Estimated by a model fitted to DFT

ML-r2SCAN+rVV10 predicts that Pm-3m CoAl(110) on I4/mmm Th2N2Te(101) (remark: this method failed a lab check: work of separation) has an ideal work of separation of 1.26 J m⁻².

ML-r2SCAN+rVV10 predicts that HfMo2 (111) [Fd-3m] on top of VIr3 (110) [Pm-3m] has an ideal work of separation of 5.94 J m⁻².

ML-r2SCAN+rVV10 predicts that Ce(001) on Y-ended YB2(0001) (aluminium diboride structure) (remark: this method has passed no lab check, and failed one on pairs that react) has an ideal work of separation of 1.76 J m⁻².

ML-r2SCAN+rVV10 gives ScB2 (11-20) [P6/mmm] on top of Cu2GeTe3 (010) [Imm2] an ideal work of separation of 1.66 J m⁻².

ML-r2SCAN+rVV10 gives W2C (101) [Pbcn] on top of Ni2B (110) [I4/mcm] an ideal work of separation of 4.89 J m⁻².

ML-r2SCAN+rVV10 gives Cu2CdSiTe4 (103) [I-42m] on top of LaYO3 (110) [Pnma] an ideal work of separation of 0.9 J m⁻².

ML-r2SCAN+rVV10 predicts that R-3m CuAlO2(01-12) on F-43m ZnSe(110) has an ideal work of separation of 0.42 J m⁻².

ML-r2SCAN+rVV10 predicts that HfSi2 (010) [Cmcm] on top of PbS (100) [Fm-3m] (remark: this method failed a lab check: work of separation) has an ideal work of separation of 1.73 J m⁻².

ML-r2SCAN+rVV10 predicts that Pm-3m Ti3AlN(110) on R3c BiFeO3(11-20) (remark: this method failed a lab check: work of separation) has an ideal work of separation of 4.72 J m⁻².

ML-r2SCAN+rVV10 predicts that InTaO4 (010) [P2/c] on top of HfO2 (010) [Pbca] has an ideal work of separation of 2.88 J m⁻².

ML-r2SCAN+rVV10 predicts that YSe (100) [Fm-3m] on top of KMgF3 (100) [Pm-3m] (remark: this method failed a lab check: work of separation) has an ideal work of separation of 0.51 J m⁻².

ML-r2SCAN+rVV10 gives NbP (101) [I41md] on top of ZrPtGe (101) [Pnma] an ideal work of separation of 3.23 J m⁻².

ML-r2SCAN+rVV10 predicts that AgMg (110) on Pd-terminated PdCoO2 (0001) (remark: this method has passed no lab check, and failed one on pairs that react) has an ideal work of separation of 3.82 J m⁻².

ML-r2SCAN+rVV10 gives TaN (10-10) [P-6m2] on top of FeF2 (001) [P42/mnm] (remark: this method failed a lab check: work of separation) an ideal work of separation of 1.19 J m⁻².

ML-r2SCAN+rVV10 gives Mo5Si3 (110) [I4/mcm] on top of NbGe2 (10-10) [P6222] an ideal work of separation of 3.6 J m⁻².

ML-r2SCAN+rVV10 predicts that YNiSb (100) [F-43m] on top of SrSe (100) [Fm-3m] has an ideal work of separation of 1.43 J m⁻².

ML-r2SCAN+rVV10 gives TiAl (001) [P4/mmm] on top of ScPO4 (110) [I41/amd] (remark: this method failed a lab check: work of separation) an ideal work of separation of 1.75 J m⁻².

ML-r2SCAN+rVV10 predicts that Im-3m Cr(100) on Cmce CoGe2(111) has an ideal work of separation of 3.12 J m⁻².

ML-r2SCAN+rVV10 gives LaPb3 (110) [Pm-3m] on top of Al2O3 (01-12) [R-3c] (remark: this method failed a lab check: work of separation) an ideal work of separation of 0.87 J m⁻².

ML-r2SCAN+rVV10 predicts that Co2MnSn (100) [Fm-3m] on top of RbDyO2 (0001) [R-3m] (remark: this method failed a lab check: work of separation) has an ideal work of separation of 0.51 J m⁻².

ML-r2SCAN+rVV10 gives WB2 (0001) [P63/mmc] on top of Ta3B2 (111) [P4/mbm] an ideal work of separation of 5.66 J m⁻².

ML-r2SCAN+rVV10 predicts that Ni3Si (111) [Pm-3m] on top of RbSmS2 (0001) [R-3m] (remark: this method failed a lab check: work of separation) has an ideal work of separation of 0.4 J m⁻².

ML-r2SCAN+rVV10 predicts that NbB (001) [Cmcm] on top of SiO2 (10-11) [P3221] (remark: this method failed a lab check: work of separation) has an ideal work of separation of 2.64 J m⁻².

ML-r2SCAN+rVV10 gives GaP (111)B [F-43m] on top of AlP (111)A [F-43m] an ideal work of separation of 2.9 J m⁻².